ML-DFT-r2SCAN predicts that orthorhombic RbBa2TaO5 (Immm, no. 71) has an electronic contribution to the dielectric constant of 3.74. ML-r2SCAN+U and HSE06 predicts that trigonal Na4Cu6O5 (P31c, no. 159) has an electronic contribution to the dielectric constant of 3.86. ML-DFT-r2SCAN gives triclinic LiTi2SiCO8 (P-1, no. 2) an electronic contribution to the dielectric constant of 4.06. ML-DFT-HSE06 gives rhombohedral HgZrO3 (R-3c, no. 167) an electronic contribution to the dielectric constant of 5.25. ML-DFT-r2SCAN gives monoclinic Ac2Mo3O12 (C2/c, no. 15) an ε_elec from r2SCAN of 3.64. ML-DFT-HSE06 predicts that orthorhombic Ga15Te4P9Se9S2 (Pmm2, no. 25) has an electronic contribution to the dielectric constant of 8.00. ML-DFT-HSE06 predicts that orthorhombic Cs3NaSr4H12 (Immm, no. 71) has an electronic contribution to the dielectric constant of 3.09. ML-DFT-HSE06 predicts that rhombohedral Ba3Cr2O6 (R-3c, no. 167) has an electronic contribution to the dielectric constant of 4.29. ML-DFT-HSE06 gives rhombohedral LaIr3(BO3)4 (R32, no. 155) an electronic contribution to the dielectric constant of 4.39. ML-DFT-HSE06 gives cubic RbCu2Br3 (I-43m, no. 217) an electronic contribution to the dielectric constant of 3.31. ML-DFT-r2SCAN predicts that monoclinic Ba3Mg6TeMoO14 (Cm, no. 8) has an ε_elec from r2SCAN of 3.68. ML-DFT-HSE06 predicts that cubic Ag3(BF4)Te (P213, no. 198) has an electronic contribution to the dielectric constant of 4.32. ML-DFT-r2SCAN gives WTeO6 (R-3) an electronic contribution to the dielectric constant of 5.43. ML-r2SCAN and r2SCAN+rVV10 gives rhombohedral Sc2Cr3O12 (R-3, no. 148) an electronic contribution to the dielectric constant of 3.70. ML-DFT-HSE06 gives monoclinic ordered Sc2Se0.5S2.5 (C2/m, no. 12) an electronic contribution to the dielectric constant of 6.65. ML-r2SCAN and r2SCAN+rVV10 predicts that orthorhombic K2Mn3Se4 (Fddd, no. 70) has an electronic contribution to the dielectric constant of 4.81. ML-DFT-r2SCAN gives orthorhombic SrInO(BO3) (Pnma, no. 62) an electronic contribution to the dielectric constant of 3.29. ML-DFT-r2SCAN gives orthorhombic Ti3N4 (Pnma, no. 62) an ε_elec from r2SCAN of 13.0. ML-DFT-r2SCAN gives Te3S3 (R3) an ε_elec from r2SCAN of 10.6. ML-DFT-HSE06 predicts that Tl2SCl6 (Fm-3m) has an electronic contribution to the dielectric constant of 4.35. ML-DFT-r2SCAN gives triclinic CsHBrF7 (P-1, no. 2) an electronic contribution to the dielectric constant of 2.16. ML-DFT-HSE06 predicts that orthorhombic CaCrVO4 (Imma, no. 74) has an electronic contribution to the dielectric constant of 4.12. ML-r2SCANh predicts that monoclinic SmMoO4Br (P21/m, no. 11) has an electronic contribution to the dielectric constant of 3.66. ML-DFT-r2SCAN predicts that rhombohedral HfGeSe3 (R-3, no. 148) has an ε_elec from r2SCAN of 10.6. ML-r2SCAN+U and HSE06 predicts that monoclinic MgMnF4 (P21/c, no. 14) has an electronic contribution to the dielectric constant of 2.09. ML-r2SCAN and r2SCAN+rVV10 gives monoclinic Al8Ge2Te7Se7 (Pc, no. 7) an electronic contribution to the dielectric constant of 6.58. ML-DFT-HSE06 predicts that monoclinic ordered GeSe0.5S1.5 (Pm, no. 6) has an electronic contribution to the dielectric constant of 6.06. ML-DFT-r2SCAN predicts that NaB3H10 (P42/nmc) has an ε_elec from r2SCAN of 2.34. ML-DFT-HSE06 predicts that AgSbSiO5 (Pnna) has an electronic contribution to the dielectric constant of 3.22. ML-DFT-HSE06 gives triclinic TlH2PO4 (P-1, no. 2) an electronic contribution to the dielectric constant of 2.88. ML-DFT-r2SCAN gives tetragonal TlAg2InS4 (I-4, no. 82) an ε_elec from r2SCAN of 8.6. ML-DFT-r2SCAN gives orthorhombic Ca2Fe2TaN5 (Pnnm, no. 58) an electronic contribution to the dielectric constant of 9.4.